Estimates for ideal, clean interfaces

According to surrogate r²SCAN+rVV10, Sr(111) in contact with Ga-terminated Ti2GaC(0001) (211 MAX structure) (remark: this method has passed no lab check, and failed one on pairs that react) has an ideal work of separation (W_sep) of 1.8 J/m2.
According to surrogate r²SCAN+rVV10, a hexagonal NbN(10-12)/VN(100) junction has a separation work of 3.5 J/m2.